Within ML-r²SCAN+rVV10, hexagonal Fr2Li3Br5 (space group P-62c) is found to have an effective mass of holes of 2.71 mₑ. rhombohedral OAg6In4 (space group R3) was studied in ML-HSE, where its predicted bandgap energy equals 0.00 eV. Within ML-r²SCAN+rVV10 with HSE06 band edges, 1L-PtSe2/Ru (0001) (remark: this method failed a lab check) is found to have a Schottky barrier height for electrons of 1.13 eV. Within ML-r²SCAN+rVV10, a-In2O3-SiO2-WO3 (32.7 mol% WO3 and 25.8 mol% In2O3, balance SiO2) (remark: a learned potential made the glass) is found to have a mass per unit volume of 5.23 g/cm³.